Surrogate-model predictions

Im-3m W(100) on C2/m Ni3Sn4(001) by ML-predicted r2SCAN+rVV10 -> separation work 3.53 J/m2
YB2(11-20) (P6/mmm) on top of HgF2(110) (Fm-3m) by ML-predicted r2SCAN+rVV10 (remark: this method failed a lab check: work of separation) -> separation work 5.55 J/m2